Co2NiZnN [P4/mmm] / ML-r²SCAN / density of states at the Fermi level: 0.433 per eV per atom